ML estimates (not first-principles results).

[ML-r²SCAN] Sr2GdPb2AlO7 in #46: Debye temperature = 337 K
[ML-r²SCAN] SrMg2ZnGa in #6: resistivity times mean free path along best axis = 12.3 ×10⁻¹⁶ Ω m²